* tetragonal Ca3Sn2O7 (I4/mmm): ML-r2SCAN meta-GGA single-crystal elastic constant C12 77 GPa
* La3Y2ScS6 (C2/m): ML-r2SCAN+rVV10 single-crystal elastic constant C12 46 GPa
* tetragonal Zn3Mn9P16 (P-4m2): ML-r2SCAN+U single-crystal elastic constant C12 47 GPa
* rhombohedral Sc16Ga16Ag5Sn3 (R-3m): ML-r2SCAN meta-GGA single-crystal elastic constant C12 59 GPa
* ScAl5Ga2Ag4O14 (C2/c): ML-r2SCAN meta-GGA single-crystal elastic constant C12 111 GPa
* trigonal SrRhTeO6 (P312): ML-r2SCAN meta-GGA single-crystal elastic constant C12 115 GPa
* tetragonal ordered Hf0.5Ti1.5Sb (I4mm): ML-r2SCAN meta-GGA single-crystal elastic constant C12 122 GPa
* Ca8In2Zn (C2/m): ML-r2SCAN meta-GGA single-crystal elastic constant C12 15 GPa
* orthorhombic Ca2Ni3Al4Si2 (Cmmm): ML-r2SCAN meta-GGA single-crystal elastic constant C12 59 GPa
* Zn3Si3BiO8 (Fm-3m): ML-r2SCAN meta-GGA single-crystal elastic constant C12 106 GPa
* Ta5Mo2C8 (I41/amd): ML-r2SCAN meta-GGA single-crystal elastic constant C12 170 GPa
* hexagonal NaCd2Fe6P8 (P-6m2): ML-r2SCAN meta-GGA single-crystal elastic constant C12 49 GPa
* Ti2Nb3Al3VB (Immm): ML-r2SCAN meta-GGA single-crystal elastic constant C12 104 GPa
* LaTi2Ge20 (I-4m2): ML-r2SCAN meta-GGA single-crystal elastic constant C12 46 GPa
* orthorhombic La8As3Ir3O8 (Amm2): ML-r2SCAN meta-GGA single-crystal elastic constant C12 77 GPa
* tetragonal IrAg4C5 (P4/mmm): ML-r2SCAN meta-GGA single-crystal elastic constant C12 58 GPa